## Sr8GaFe11O24Se2 (P-4), (121) surface
ML-r2SCAN results
surface energy γ: 0.94 J/m²

## hexagonal CoZnB (P63/mmc, No. 194)
ML-r2SCAN results
intrinsic resistivity at 300 K: 21.5 micro-ohm cm

## InSiP (P3m1), at 300 K
ML-r2SCAN results
monoisotopic lattice thermal conductivity: 35 W m⁻¹ K⁻¹

## amorphous Si49Al43K8 oxide
ML-r2SCAN+rVV10 results
remark: a learned potential made the glass
material density: 2.43 g cm⁻³

## amorphous Fe49Lu30Al21 oxynitride with 43% N
ML-r2SCAN+rVV10 results
remark: a learned potential made the glass
formation energy: -2.00 eV atom⁻¹

## chalcopyrite TlCuSe2
ML-r2SCAN+rVV10 results
αV/3 at 300 K: 9.2 ppm/°C

## amorphous Fe36P28Zr30Si6
ML-r2SCAN results
remark: a learned potential made the glass; the modulus is about 15% above a fully relaxed glass's
Young's modulus of elasticity: 141 GPa

## triclinic Ag2CdZn3Ga2Se8 (P1, No. 1)
ML-r2SCAN results
remark: without LO-TO splitting
maximum zone-center phonon frequency (no LO-TO splitting): 247 1/cm

## In0.125Al0.875As0.3125P0.6875/GaAs0.25P0.75 (substrate: GaAs(001))
ML-HSE06 + spin-orbit coupling results
remark: this method failed a lab check
valence band offset Ev(first layer) − Ev(second layer): -0.53 eV

## rhombohedral Ca2Au3Al (R-3m, No. 166)
ML-r2SCAN results
incompressibility: 84 GPa

## (20-21)-oriented hexagonal TiMoB surface (P-62m, No. 189)
ML-r2SCAN results
workfunction: 4.27 eV

## PdSe2O5 (C2/c, no. 15), holmium on the palladium site
ML-r2SCAN+rVV10 with HSE06 band edges results
remark: further charges may be stable; 4f levels left out
(+1/0) level relative to the valence band maximum: 1.91 eV

## orthorhombic Bi2MgS4 (Pnma, No. 62), S-on-Bi antisite (S_Bi)
ML-r2SCAN+rVV10 with HSE06 band edges results
remark: further charges may be stable
(0/−1) level relative to the valence band maximum: 0.94 eV

## RuAl(100) [Pm-3m] deposited on InI(010) [Cmcm]
ML-r2SCAN+rVV10 results
remark: this method failed a lab check
interfacial work of separation: 2.29 J/m²

## Ni (Fm-3m), dilute Sr solute
ML-r2SCAN results
ΔH_sol (elemental solute reference): 3.68 eV

## triclinic SrAgSeF (P1, No. 1)
ML-r2SCAN results
optical dielectric constant: 5.04